Calculated results with some random noise added

Calculations on N replacing O next to B replacing Si in zircon-type HfSiO4 with approximate HSE06 (remark: B_Si–N_O(+1) has rearranged away from the named sites) yield a transition level above valence band (+3/+1) of 2.37 eV.

Calculations on Zr replacing Al next to O replacing N in wurtzite AlN with approximate HSE06 yield a transition level above valence band (-1/-2) of 5.36 eV.

Calculations on Y replacing Hf next to La replacing Hf in ferroelectric orthorhombic HfO2 with approximate HSE06 yield a transition level above valence band (0/-2) of 0.82 eV.

Calculations on Mg on Zn's site next to interstitial F in InGaZnO4 (P2/m) (an ordered alloy) with approximate HSE06 (remark: Mg_Zn–F_i(+1) can rearrange into a lower defect; Mg_Zn–F_i can rearrange into a lower defect; the host may rearrange around Mg_Zn–F_i(+1)) yield a transition level above valence band (+1/0) of 0.19 eV.

With approximate HSE06, we obtain for Sc replacing Si next to Cl replacing C in 4H-SiC a transition level above valence band (-1/-2) of 3.03 eV.

With approximate HSE06, we obtain for N replacing O next to As replacing Ge in rutile GeO2 (#136) (remark: As_Ge–N_O(+4) has rearranged away from the named sites; As_Ge–N_O(+4) may not be converged) a transition level above valence band (+4/+1) of 0.09 eV.

With approximate HSE06, we obtain for Ca on La's site next to Sr on La's site in rhombohedral LaAlO3 (R-3c) a transition level above valence band (-1/-2) of 0.51 eV.

Calculations on N replacing O next to Hf replacing In in bixbyite In2O3 with approximate HSE06 (remark: Hf_In–N_O(+3) has rearranged away from the named sites) yield a transition level above valence band (+3/+2) of 1 eV.

With approximate HSE06, we obtain for a N vacancy next to C replacing N in BN (#216) (remark: C_N–v_N can rearrange into a lower defect) a transition level above valence band (-1/-2) of 5.5 eV.

With approximate HSE06, we obtain for an As vacancy next to B replacing Ga in zinc-blende GaAs (#216) (remark: the host may rearrange around B_Ga–v_As(-1); B_Ga–v_As can rearrange into a lower defect) a transition level above valence band (+1/-1) of 1.31 eV.

Calculations on Si on Y's site next to a vacancy of O in cubic Y2O3 (Ia-3) with approximate HSE06 yield a transition level above valence band (+2/+1) of 3.83 eV.

With approximate HSE06, we obtain for Hf on La's site next to Y on La's site in hexagonal La2O3 (P-3m1) a transition level above valence band (+1/0) of 5.33 eV.

Calculations on an O vacancy next to N replacing O in bixbyite Sc2O3 with approximate HSE06 yield a transition level above valence band (0/-1) of 4.43 eV.

With approximate HSE06, we obtain for a W vacancy next to N replacing Se in 2H-WSe2 a transition level above valence band (-2/-3) of 1.51 eV.

Calculations on Y replacing Ca next to La replacing Ca in cubic CaF2 with approximate HSE06 (remark: the host may rearrange around La_Ca–Y_Ca(0); the host may rearrange around La_Ca–Y_Ca(-1)) yield a transition level above valence band (0/-1) of 8.54 eV.

With approximate HSE06, we obtain for Ga replacing P in zinc-blende InP (remark: Ga_P(+1) can rearrange into a lower defect) a transition level above valence band (+1/0) of 0.56 eV.

With approximate HSE06, we obtain for an interstitial Mn atom next to a substitutional Au atom in diamond cubic Si (#227) a transition level above valence band (+1/0) of 0.22 eV.

With approximate HSE06, we obtain for a Si vacancy next to F replacing O in sinoite (Si2N2O) a transition level above valence band (-1/-2) of 3.2 eV.

With approximate HSE06, we obtain for a vacancy of Al next to a vacancy of O in θ-Al2O3 (C2/m) a transition level above valence band (-1/-2) of 5.04 eV.

With approximate HSE06, we obtain for P on Ge's site next to a vacancy of Ge in zinc-blende SiGe (F-43m) (an ordered alloy) (remark: P_Ge–v_Ge(0) can rearrange into a lower defect; P_Ge–v_Ge(-1) can rearrange into a lower defect; the host may rearrange around P_Ge–v_Ge(-1); P_Ge–v_Ge can rearrange into a lower defect) a transition level above valence band (0/-1) of 0.41 eV.

With approximate HSE06, we obtain for an O vacancy next to F replacing O in wurtzite ZnO (#186) a transition level above valence band (+3/+1) of 0.94 eV.